According to ML-r2SCAN+rVV10, ZnGaAlSe4 [I-4] (at 300 K) has an anharmonic phonon line width in % of frequency (heat-capacity-weighted average) of 0.75. According to ML-DFT-r2SCAN, Al4CaSe6 [No. 123] (at 300 K) has an anharmonic phonon line width in % of frequency (heat-capacity-weighted average) of 2.83. According to ML-r2SCAN+rVV10, BeMg2Se4Zn [No. 161] (at 300 K) has an anharmonic phonon line width in % of frequency (heat-capacity-weighted average) of 0.86. At the ML-DFT-r2SCAN level, O6WZnZr [No. 60] (at 300 K) shows an anharmonic phonon line width in % of frequency (heat-capacity-weighted average) of 3.94.